Estimated by a model fitted to DFT

Q: What does ML-HSE06 give for a manganese interstitial beside a silver atom occupying a silicon site in 4H-SiC?
A: The binding energy (positive if they attract) (Ag_Si(-2) + Mn_i(0) → Ag_Si–Mn_i(-2)) is 2.17 eV.

Q: What does ML-HSE06 give for the Mn_Hf-Nb_Hf pair in monoclinic HfO2 (space group P21/c)?
A: The pair binding energy at total charge -1 is 0.71 eV.

Q: What does ML-predicted HSE06 give for Ge on Ga's site next to Hf on Ga's site in wurtzite GaN (space group P63mc)?
A: The charge-conserving binding energy for Ge_Ga(+1) + Hf_Ga(+1) → Ge_Ga–Hf_Ga(+2) is -0.44 eV.